A machine-learned model estimated all of the following values to approximate the stated functional; they are not calculations or measurements. Some random noise has been added.

With the ML-predicted HSE06 functional, the binding energy (drop in energy from two distant neutral defects to one neutral pair) for one In atom in place of a host Si atom directly beside a single Zn interstitial in SiGe, ordered as zinc blende (the real alloy is random) works out to about 1.69 eV.
The dopant segregation energy for an interstitial Cr atom at an interface site in the ErBi (relaxed from COD 1539423)/Si(110) stack (remark: an idealized interface), according to ML-predicted r2SCAN, is -1.67 eV.
Estimated segregation energy (negative when the best interface site is more stable than a site inside the semiconductor) for the Nb3Pt/Si(001) interface with interstitial N (remark: an idealized interface) (ML-predicted r2SCAN): about -1.9 eV.
Estimated neutral complex binding energy for the nearest-neighbour configuration of interstitial Cr and substitutional Ga on the Ca site in CaF2 (ML-predicted HSE06): about 1.66 eV.
